These calculated values have been blurred a little, so none is exact

formula & system & functional & E$_{CBM}$ - E(0/2−) [eV] \\
\hline
monoclinic hafnia & La-H pair ($\mathrm{La_{Hf}}$–$\mathrm{H_{i}}$) & approximate HSE06 & 1.26 \\